Estimates for ideal, clean interfaces

Task: estimate the estimated r2SCAN+rVV10 result for the monoclinic Ni<sub>3</sub>Sn<sub>4</sub> (100)/tetragonal CoSn<sub>2</sub> (100) interface.
Answer: work of interfacial separation 1.95 J m-2

Q: What does estimated r2SCAN+rVV10 give for Fm-3m Ag(100) on I4/mmm In(101)?
A: The work of interfacial separation is 1.68 J m-2.

Q: What does estimated r2SCAN+rVV10 give for Cmcm YGe(111) on Pnnm CrB4(001)?
A: The work of interfacial separation is 2.75 J m-2.

Task: estimate the estimated r2SCAN+rVV10 result for the cubic FeNi<sub>3</sub> (100)/hexagonal Ho (10-11) interface.
Answer: work of interfacial separation 3.82 J m-2